Crystal	Theory	Remark	Result
interface of Cd<sub>0.125</sub>Mg<sub>0.875</sub>S<sub>0.9375</sub>Se<sub>0.0625</sub> with In<sub>0.125</sub>Al<sub>0.0625</sub>Ga<sub>0.8125</sub>As<sub>0.75</sub>P<sub>0.25</sub>, strained to GaAs (110)	ML-HSE06 with spin–orbit coupling	this method failed a lab check	CBO (In<sub>0.125</sub>Al<sub>0.0625</sub>Ga<sub>0.8125</sub>As<sub>0.75</sub>P<sub>0.25</sub> relative to Cd<sub>0.125</sub>Mg<sub>0.875</sub>S<sub>0.9375</sub>Se<sub>0.0625</sub>) -0.28 eV
interface of AlAs with InAlAs (In fraction 0.0625), strained to GaAs (001)	ML-HSE06 with spin–orbit coupling	this method failed a lab check	CBO (In<sub>0.0625</sub>Al<sub>0.9375</sub>As relative to AlAs) 0.02 eV
interface of InGaP (In fraction 0.6875) with AlInAs (Al fraction 0.0625), strained to GaAs (001)	ML-HSE06 with spin–orbit coupling	this method failed a lab check	CBO (Al<sub>0.0625</sub>In<sub>0.9375</sub>As relative to In<sub>0.6875</sub>Ga<sub>0.3125</sub>P) -0.50 eV
In0.5625Ga0.4375As/In0.75Ga0.25As0.875P0.125 on InP(001)	ML-HSE06 with spin–orbit coupling	this method failed a lab check	CBO (In<sub>0.75</sub>Ga<sub>0.25</sub>As<sub>0.875</sub>P<sub>0.125</sub> relative to In<sub>0.5625</sub>Ga<sub>0.4375</sub>As) -0.04 eV
Hg0.6875Zn0.1875Cd0.125S0.0625Te0.9375/CdTe on CdTe(110)	ML-HSE06 with spin–orbit coupling	this method failed a lab check	CBO (CdTe relative to Hg<sub>0.6875</sub>Zn<sub>0.1875</sub>Cd<sub>0.125</sub>S<sub>0.0625</sub>Te<sub>0.9375</sub>) 0.90 eV
In0.125Al0.875P/GaAs0.5P0.5 on GaP0.875Sb0.125(001)	ML-HSE06 with spin–orbit coupling	this method failed a lab check	CBO (GaAs<sub>0.5</sub>P<sub>0.5</sub> relative to In<sub>0.125</sub>Al<sub>0.875</sub>P) 0.56 eV
interface of AlGaSb (Al fraction 0.9375) with AlSb, strained to GaP<sub>0.1875</sub>Sb<sub>0.8125</sub> (001)	ML-HSE06 with spin–orbit coupling	this method failed a lab check	CBO (AlSb relative to Al<sub>0.9375</sub>Ga<sub>0.0625</sub>Sb) -0.01 eV
GaAs/GaAs0.625P0.375 on Ge(110)	ML-HSE06 with spin–orbit coupling	this method failed a lab check	CBO (GaAs<sub>0.625</sub>P<sub>0.375</sub> relative to GaAs) 0.12 eV
interface of In<sub>0.375</sub>Al<sub>0.25</sub>Ga<sub>0.375</sub>As with InGaAs (In fraction 0.4375), strained to In<sub>0.375</sub>Al<sub>0.625</sub>As (001)	ML-HSE06 with spin–orbit coupling	this method failed a lab check	CBO (In<sub>0.4375</sub>Ga<sub>0.5625</sub>As relative to In<sub>0.375</sub>Al<sub>0.25</sub>Ga<sub>0.375</sub>As) -0.27 eV
interface of InAlAs (In fraction 0.8125) with AlGaSb (Al fraction 0.5), strained to AlP<sub>0.25</sub>Sb<sub>0.75</sub> (001)	ML-HSE06 with spin–orbit coupling	this method failed a lab check	CBO (Al<sub>0.5</sub>Ga<sub>0.5</sub>Sb relative to In<sub>0.8125</sub>Al<sub>0.1875</sub>As) 0.96 eV
interface of AlAs with Zn<sub>0.4375</sub>Cd<sub>0.5625</sub>S<sub>0.6875</sub>Se<sub>0.3125</sub>, strained to ZnS<sub>0.875</sub>Se<sub>0.125</sub> (001)	ML-HSE06 with spin–orbit coupling	this method failed a lab check	CBO (Zn<sub>0.4375</sub>Cd<sub>0.5625</sub>S<sub>0.6875</sub>Se<sub>0.3125</sub> relative to AlAs) -0.30 eV
CdSe0.0625Te0.9375/CdTe on CdTe(110)	ML-HSE06 with spin–orbit coupling	this method failed a lab check	CBO (CdTe relative to CdSe<sub>0.0625</sub>Te<sub>0.9375</sub>) 0.10 eV
interface of InGaAs (In fraction 0.75) with InGaP (In fraction 0.8125), strained to InP (001)	ML-HSE06 with spin–orbit coupling	this method failed a lab check	CBO (In<sub>0.8125</sub>Ga<sub>0.1875</sub>P relative to In<sub>0.75</sub>Ga<sub>0.25</sub>As) 0.47 eV
interface of InGaSb (In fraction 0.5) with InPSb (Sb fraction 0.3125), strained to InAs (110)	ML-HSE06 with spin–orbit coupling	this method failed a lab check	CBO (InP<sub>0.6875</sub>Sb<sub>0.3125</sub> relative to In<sub>0.5</sub>Ga<sub>0.5</sub>Sb) -0.49 eV
interface of HgCdS (Hg fraction 0.625) with Hg<sub>0.375</sub>Cd<sub>0.625</sub>S<sub>0.875</sub>Te<sub>0.125</sub>, strained to InP (001)	ML-HSE06 with spin–orbit coupling	this method failed a lab check	CBO (Hg<sub>0.375</sub>Cd<sub>0.625</sub>S<sub>0.875</sub>Te<sub>0.125</sub> relative to Hg<sub>0.625</sub>Cd<sub>0.375</sub>S) 0.26 eV
interface of InGaAs (In fraction 0.9375) with InAlAs (In fraction 0.625), strained to InAs (110)	ML-HSE06 with spin–orbit coupling	this method failed a lab check	CBO (In<sub>0.625</sub>Al<sub>0.375</sub>As relative to In<sub>0.9375</sub>Ga<sub>0.0625</sub>As) 0.36 eV
interface of InGaAs (In fraction 0.4375) with ZnMgSe (Zn fraction 0.875), strained to GaAs (001)	ML-HSE06 with spin–orbit coupling	this method failed a lab check	CBO (Zn<sub>0.875</sub>Mg<sub>0.125</sub>Se relative to In<sub>0.4375</sub>Ga<sub>0.5625</sub>As) 0.48 eV
In0.6875Ga0.3125As0.0625P0.75Sb0.1875/Al0.6875Ga0.3125As0.5625Sb0.4375 on In0.5Al0.5As0.625P0.375(110)	ML-HSE06 with spin–orbit coupling	this method failed a lab check	CBO (Al<sub>0.6875</sub>Ga<sub>0.3125</sub>As<sub>0.5625</sub>Sb<sub>0.4375</sub> relative to In<sub>0.6875</sub>Ga<sub>0.3125</sub>As<sub>0.0625</sub>P<sub>0.75</sub>Sb<sub>0.1875</sub>) 0.49 eV
InAs/MgS0.75Te0.25 on InP(001)	ML-HSE06 with spin–orbit coupling	this method failed a lab check	CBO (MgS<sub>0.75</sub>Te<sub>0.25</sub> relative to InAs) 1.38 eV
interface of In<sub>0.3125</sub>Ga<sub>0.6875</sub>As<sub>0.75</sub>P<sub>0.25</sub> with Ge, strained to GaAs (001)	ML-HSE06 with spin–orbit coupling	this method failed a lab check	CBO (Ge relative to In<sub>0.3125</sub>Ga<sub>0.6875</sub>As<sub>0.75</sub>P<sub>0.25</sub>) 0.12 eV
interface of AlGaAs (Al fraction 0.75) with InAlAs (In fraction 0.0625), strained to Ge (110)	ML-HSE06 with spin–orbit coupling	this method failed a lab check	CBO (In<sub>0.0625</sub>Al<sub>0.9375</sub>As relative to Al<sub>0.75</sub>Ga<sub>0.25</sub>As) -0.13 eV
interface of In<sub>0.125</sub>Ga<sub>0.875</sub>As<sub>0.6875</sub>Sb<sub>0.3125</sub> with Al<sub>0.4375</sub>Ga<sub>0.5625</sub>As<sub>0.25</sub>P<sub>0.75</sub>, strained to GaAs (001)	ML-HSE06 with spin–orbit coupling	this method failed a lab check	CBO (Al<sub>0.4375</sub>Ga<sub>0.5625</sub>As<sub>0.25</sub>P<sub>0.75</sub> relative to In<sub>0.125</sub>Ga<sub>0.875</sub>As<sub>0.6875</sub>Sb<sub>0.3125</sub>) 0.06 eV
interface of Si<sub>0.15625</sub>Ge<sub>0.75</sub>Sn<sub>0.09375</sub> with Ge, strained to Ge (110)	ML-HSE06 with spin–orbit coupling	this method failed a lab check	CBO (Ge relative to Si<sub>0.15625</sub>Ge<sub>0.75</sub>Sn<sub>0.09375</sub>) 0.05 eV
interface of Al<sub>0.1875</sub>Ga<sub>0.8125</sub>As<sub>0.625</sub>P<sub>0.375</sub> with AlAs, strained to GaAs (110)	ML-HSE06 with spin–orbit coupling	this method failed a lab check	CBO (AlAs relative to Al<sub>0.1875</sub>Ga<sub>0.8125</sub>As<sub>0.625</sub>P<sub>0.375</sub>) -0.16 eV